Rough figures, taken from calculations and perturbed at random.

For reference, the approximate r2SCAN+rVV10 with HSE06 band edges valence band offset ΔE_v (positive if lower in the top layer) for WTeSe on PtS2 (remark: this method failed a lab check: barrier for holes) is about -1.7 eV.
In the case of the ZrSe3/WSi2N4 vdW heterojunction (remark: this method failed a lab check: barrier for holes), the valence band offset ΔE_v (positive if lower in the top layer) from approximate r2SCAN+rVV10 with HSE06 band edges is about 0.61 eV.
In this work, the valence band offset ΔE_v (positive if lower in the top layer) for the Cu2WS4/GaS vdW heterojunction (remark: this method failed a lab check: barrier for holes) at the approximate r2SCAN+rVV10 with HSE06 band edges level is about -0.76 eV.
The approximate r2SCAN+rVV10 with HSE06 band edges number for the valence band offset ΔE_v (positive if lower in the top layer) of the MoS2/ZrS2 vdW heterojunction (remark: this method failed a lab check: barrier for holes) is about -1.0 eV.
The approximate r2SCAN+rVV10 with HSE06 band edges result for the valence band offset ΔE_v (positive if lower in the top layer) of the PtSeTe/HfSSe vdW heterojunction (remark: unreliable, as it has next to no gap; this method failed a lab check: barrier for holes) is about -1.17 eV.
For reference, the approximate r2SCAN+rVV10 with HSE06 band edges valence band offset ΔE_v (positive if lower in the top layer) for the ZrS3/InSe vdW heterojunction (remark: this method failed a lab check: barrier for holes) is about 0.54 eV.
With the approximate r2SCAN+rVV10 with HSE06 band edges functional, the valence band offset ΔE_v (positive if lower in the top layer) for the BiOCl/GeSe vdW heterojunction (remark: this method failed a lab check: barrier for holes) works out to 3.08 eV.
For a system consisting of the BiI3/In2Se3-oct vdW heterojunction (remark: this method failed a lab check: barrier for holes), the approximate r2SCAN+rVV10 with HSE06 band edges valence band offset ΔE_v (positive if lower in the top layer) is about 0.3 eV.
For a system consisting of the PtTeS/MoSeS vdW heterojunction (remark: this method failed a lab check: barrier for holes), the approximate r2SCAN+rVV10 with HSE06 band edges valence band offset ΔE_v (positive if lower in the top layer) is about 0.26 eV.
The valence band offset ΔE_v (positive if lower in the top layer) that approximate r2SCAN+rVV10 with HSE06 band edges assigns to the ZrSSe/PdSe2 vdW heterojunction (remark: this method failed a lab check: barrier for holes) is about -0.35 eV.
System: the ZrSSe/WTeS vdW heterojunction (remark: this method failed a lab check: barrier for holes); functional: approximate r2SCAN+rVV10 with HSE06 band edges; valence band offset ΔE_v (positive if lower in the top layer): about 0.6 eV.
The approximate r2SCAN+rVV10 with HSE06 band edges prediction for the valence band offset ΔE_v (positive if lower in the top layer) of the phosphorene/PdSe2 vdW heterojunction (remark: this method failed a lab check: barrier for holes) is about -0.56 eV.
